Formula & Space group & Case & Method & Result \\
\hline
C14H12F12I2N2 & P-1 & - & ML-r²SCAN+SOC & conduction spin splitting coefficient α 0.0000 eV Å \\
ordered Ba0.5Ca0.5GaSi & P-3m1 & - & ML-r2SCAN & states at Fermi level 0.386 per eV per atom \\
Li2AgZr & F-43m & - & ML-r2SCAN & mean sound speed 2.51 km/s \\
Ni5Pt4Y4 & I4/m & - & ML-r2SCAN & daylight through a 10 nm film 23.0 % \\
YBaAsO & R-3m & - & ML-r2SCAN & density 5.18 g/cm³ \\
LiTl2AgSe4 & I-4 & T/K = 300 & ML-r²SCAN+rVV10 & four phonon percent of heat carrying phonons scattering 36.8 \\
BeGaCrO4 & Imma & - & ML-r²SCAN+U shifted to the HSE06 gap & birefringence at long wavelengths 0.036 \\
Nb6W5Mn & Immm & - & ML-r2SCAN & resistivity times mean free path along worst axis 14.2 ×10⁻¹⁶ Ω m² \\
Na2SnCl6 & R-3 & - & ML-r²SCAN+rVV10 & cohesive energy with spin-orbit coupling 3.12 eV/atom \\
Zn3Sn2P4Te & I-4m2 & - & ML-r²SCAN+SOC & r2SCAN gap with the coupling 0.67 eV \\
CoGeRh & P4/nmm & - & ML-r2SCAN & spin polarisation at Fermi level -48 % \\
Ga4Co10Re3Ge2Pt4 & P-6m2 & - & ML-r2SCAN & reflectance (650 nm) 58.7 % \\
Na2MgSe2 & Ibam & - & ML-HSE06 & estimated band gap with spin-orbit coupling 3.09 eV \\
TiV2C2 & R-3m & neutral C vacancy (Vac_C) & ML-r2SCAN & change of the net moment by a vacancy 0.004 μB \\
HfIrRhFe & Pmmm & - & ML-r2SCAN & interband ε2 (1.25 eV) 25.9 \\
Ba7Nb(BiO3)6 & R-3 & T/K = 300 & ML-r2SCAN & lattice thermal diffusivity 0.51 mm²/s \\